Hf$_2$V$_4$N$_3$ (P4$_2$/mnm), (103) facet | ML-DFT-r2SCAN | surface energy: 2.48 J/m²
Cs$_4$Bi$_2$S$_5$ (Cm), (010) facet | ML-r2SCAN+rVV10 | surface energy: 0.28 J/m²
IrPdPt (P-3m1), (20-21) facet | ML-DFT-r2SCAN | surface energy: 2.07 J/m²
Rb$_2$Se$_2$S$_7$ (C2/c), (10-1) facet | ML-DFT-r2SCAN | surface energy: 0.12 J/m²
TiTaN (P4/nmm), (210) facet | ML-DFT-r2SCAN | surface energy: 2.46 J/m²
NiTcSb$_2$O$_6$ (C2/c), (001) facet | ML-r2SCAN+U | surface energy: 0.66 J/m²
Sr$_6$ZnGa$_2$ (Immm), (110) facet | ML-r2SCAN+rVV10 | surface energy: 0.55 J/m²
Sr3GaGe (I4/mmm), (107) surface | ML-r2SCAN+rVV10 | surface energy: 0.66 J/m²
Al2RuO6 (Pnma), (010) surface | ML-DFT-r2SCAN | surface energy: 0.90 J/m²
Co$_2$NiZn (Pnma), (100) facet | ML-DFT-r2SCAN | surface energy: 1.98 J/m²
HgGa2GeP4 (Pmn21), (120) surface | ML-DFT-r2SCAN | surface energy: 0.62 J/m²
Ir$_7$C$_3$ (P6$_3$mc), (21-31) facet | ML-RPBE | surface energy: 1.78 J/m²
ScTaPt$_2$Au$_2$ (I-42d), (102) facet | ML-DFT-r2SCAN | surface energy: 1.64 J/m²
plutonium(VI) oxide (Cmcm), (130) facet | ML-r2SCAN+rVV10 | surface energy: 0.63 J/m²
Li$_3$GdN$_2$ (P-3m1), (11-20) facet | ML-DFT-r2SCAN | surface energy: 1.10 J/m²
CH$_8$N$_3$O$_3$P (P2$_1$), (001) facet | ML-r2SCAN+rVV10 | surface energy: 0.23 J/m²